Machine-learning estimates for known or invented materials

Formula & Method & n-type SBH [eV] \\
\hline
Pt(001)/PbO(001) & ML-r2SCAN+rVV10 with HSE06 band edges & 0.95 \\